Rough figures, taken from calculations and perturbed at random.

If approximate r2SCAN+rVV10 with HSE06 band edges is used for tetragonal Cu2CdSnTe4(101) on top of tetragonal GdVO4(100) (remark: 4f levels left out), the resulting valence offset (film less substrate) is about 3.5 eV.
Here the valence offset (film less substrate) for cubic CaS(100) on top of cubic InAs(100) is given by approximate r2SCAN+rVV10 with HSE06 band edges as about -1.71 eV.
In approximate r2SCAN+rVV10 with HSE06 band edges, the valence offset (film less substrate) associated with rhombohedral ScBO3(10-14) on top of SiO2(001) (P41212) is 0.45 eV.
The valence offset (film less substrate) that approximate r2SCAN+rVV10 with HSE06 band edges assigns to hexagonal Na3P(0001) on top of orthorhombic Zn2PN3(100) is about 1.75 eV.
Property: valence offset (film less substrate); system: tetragonal GeO2(100) on top of hexagonal Si3N4(11-20); approximate r2SCAN+rVV10 with HSE06 band edges value: 0.0 eV.
The valence offset (film less substrate) obtained with approximate r2SCAN+rVV10 with HSE06 band edges for rhombohedral LaAlO3(11-20) on top of cubic BN(110) is about -2.21 eV.
In the case of orthorhombic ScAlN2(010) [wurtzite (10-10)] on top of tetragonal ZrO2(001), the valence offset (film less substrate) from approximate r2SCAN+rVV10 with HSE06 band edges is 1.98 eV.
Q: What is the approximate r2SCAN+rVV10 with HSE06 band edges valence offset (film less substrate) for rhombohedral GeTe(11-20) on top of tetragonal InGaAs2(100) [zincblende (110)]? A: 0.85 eV.
For tetragonal PbTiO3(100) on top of monoclinic BiSe2(100), approximate r2SCAN+rVV10 with HSE06 band edges gives the valence offset (film less substrate) as -1.50 eV.
In approximate r2SCAN+rVV10 with HSE06 band edges, the valence offset (film less substrate) associated with hexagonal AcBr3(10-10) on top of cubic InSb(111)A is -2.9 eV.
Modelling tetragonal Ba2ZrS4(001) on top of trigonal InSiTe3(0001) with approximate r2SCAN+rVV10 with HSE06 band edges, one finds that the valence offset (film less substrate) is -0.41 eV.
The approximate r2SCAN+rVV10 with HSE06 band edges prediction for the valence offset (film less substrate) of Pnma CaH2(011) on F-43m AlAs(110) is about -1.59 eV.
For tetragonal Bi2O2Se(101) on top of orthorhombic SnS(100), the valence offset (film less substrate) at the approximate r2SCAN+rVV10 with HSE06 band edges level of theory is about -0.66 eV.
The table lists the approximate r2SCAN+rVV10 with HSE06 band edges valence offset (film less substrate) for monoclinic La2SiO5(10-1) on top of trigonal HfS2(0001) as -0.94 eV.
The approximate r2SCAN+rVV10 with HSE06 band edges result for the valence offset (film less substrate) of orthorhombic Al2TiO5(010) on top of orthorhombic MgTi2O5(001) is -0.06 eV.
